Surrogate-model predictions

crystal & theory & remark & work of separation [J/m²] \\
\hline
tetragonal Ta3B2(100)/α-W(110) stack & estimated r2SCAN+rVV10 & - & 5.54 \\
NaTl-type LiGa(111)/wurtz-kesterite Ag2ZnSiS4(010) stack & estimated r2SCAN+rVV10 & this method failed a lab check: work of separation & 0.75 \\
pyrite-type CuS2(110)/orthorhombic Nb5B6(010) stack & estimated r2SCAN+rVV10 & - & 4.03 \\
fcc Pd(100)/hexagonal LiPd(0001) stack & estimated r2SCAN+rVV10 & - & 3.42 \\
tetragonal WSi2(001)/cubic LuPd(111) stack & estimated r2SCAN+rVV10 & - & 3.06 \\
hexagonal Ru7B3(10-10)/rhombohedral BaGeF6(10-10) stack & estimated r2SCAN+rVV10 & this method failed a lab check: work of separation & 0.51 \\
L10 NbIr(101)/bcc Nb(100) stack & estimated r2SCAN+rVV10 & - & 4.25 \\
cubic SrMg(111)/α-Mg3Sb2(0001) stack & estimated r2SCAN+rVV10 & this method failed a lab check: work of separation & 1.29 \\
B2 VTc(111)/tetragonal TaO2(100) stack & estimated r2SCAN+rVV10 & - & 2.62 \\
tetragonal Hf2Ge(211)/rock-salt ThP(100) stack & estimated r2SCAN+rVV10 & - & 2.02 \\
cubic NbC(100)/AuCu3-type TmIn3(100) stack & estimated r2SCAN+rVV10 & - & 2.21 \\
tetragonal Nb3B2(100)/B2 TiRe(110) stack & estimated r2SCAN+rVV10 & - & 5.16 \\
antifluorite Be2C(111)/trigonal CaMg2N2(0001) stack & estimated r2SCAN+rVV10 & - & 0.75 \\
ε-GaSe(0001)/cubic CsHgF3(100) stack & estimated r2SCAN+rVV10 & - & 0.41 \\
cubic V3Ge(111)/AuCu3-type TmIn3(111) stack & estimated r2SCAN+rVV10 & - & 3.07 \\
cubic TiN(100)/monoclinic In2Ge2O7(010) stack & estimated r2SCAN+rVV10 & this method failed a lab check: work of separation & 1.38 \\
tetragonal Zr3Te(101)/bcc Mo(110) stack & estimated r2SCAN+rVV10 & - & 3.38 \\
hexagonal BN(0001)/tetragonal AgYTe2(100) stack & estimated r2SCAN+rVV10 & - & 0.2 \\
hexagonal AlB2(0001)/antifluorite Na2Te(111) stack & estimated r2SCAN+rVV10 & this method failed a lab check: work of separation & 0.43 \\
La(111) on ZrC(110) (rock salt structure) & estimated r2SCAN+rVV10 & this method has passed no lab check, and failed one on pairs that react & 3.43 \\
cubic LaSn3(110)/rhombohedral LaCuO3(10-14) stack & estimated r2SCAN+rVV10 & - & 2.89 \\
Im-3m V(110) on P63mc CdSe(11-20) & estimated r2SCAN+rVV10 & this method failed a lab check: work of separation & 2.23 \\
ilmenite-type CaSnO3(0001)/trigonal Hf2N2S(0001) stack & estimated r2SCAN+rVV10 & - & 0.5 \\
cubic VN(100)/trigonal Ta2C(01-11) stack & estimated r2SCAN+rVV10 & - & 3.47 \\
rhombohedral Ni3S2(10-11)/zinc-blende BeTe(100) stack & estimated r2SCAN+rVV10 & this method failed a lab check: work of separation & 1.29 \\
hexagonal Mn5Ge3(10-10)/fcc Cu(100) stack & estimated r2SCAN+rVV10 & - & 2.43 \\
fluorite-type DyH2(111)/tetragonal Ta2Ni(110) stack & estimated r2SCAN+rVV10 & - & 2.96 \\
tetragonal InGaAs2(112) [zincblende (110)]/cubic CsPbF3(110) stack & estimated r2SCAN+rVV10 & - & 0.57 \\
I4mm BaSrTi2O6(110) [perovskite (100)] on Cmcm DyCl3(001) & estimated r2SCAN+rVV10 & - & 0.4 \\
NaCl-type ThGe(100)/orthorhombic GaO2H(100) stack & estimated r2SCAN+rVV10 & this method failed a lab check: work of separation & 0.75 \\
Pm-3m LaCd(100) on Pm-3m Fe4N(111) & estimated r2SCAN+rVV10 & - & 3 \\
P4/nmm LaOCl(001) on Pnma PrScO3(101) & estimated r2SCAN+rVV10 & - & 0.74 \\